# A fitted model's guesses for materials that may not exist (not simulated directly)

* BaBi2O4 [I4_1/a], Bi antisite on the Ba site: ML-HSE06 (remark: further charges may be stable) (0/−) defect level above the top of the valence band 3.02 eV
* BiSbO4 [C2/c], N-for-O substitution: ML-HSE06 (remark: further charges may be stable) (0/−) defect level above the top of the valence band 2.06 eV
* BaY2PdO5 [P4/mbm], Mn-for-Y substitution: ML-r²SCAN with HSE06 band edges (remark: further charges may be stable) (0/−) defect level above the top of the valence band 1.84 eV
* SrGaF5 [P2_12_12_1], Mg-for-Ga substitution: ML-DD-RSH-CAM (remark: further charges may be stable) (0/−) defect level above the top of the valence band 4.57 eV
* InP [F-43m], Ge-for-P substitution: ML-r²SCAN+rVV10 with HSE06 band edges (remark: further charges may be stable) (0/−) defect level above the top of the valence band 0.28 eV
* NbS3 [P2_1/c], C-for-S substitution: ML-HSE06 (remark: further charges may be stable) (0/−) defect level above the top of the valence band 1.04 eV
* Cu2MgSiSe2S2 [Fmm2], Al-for-Mg substitution: ML-DD-RSH-CAM (remark: further charges may be stable) (0/−) defect level above the top of the valence band 2.75 eV
* ordered AgAlTe0.5Se1.5 [C2], Fe-for-Al substitution: ML-r²SCAN+rVV10 with HSE06 band edges (remark: further charges may be stable) (0/−) defect level above the top of the valence band 1.19 eV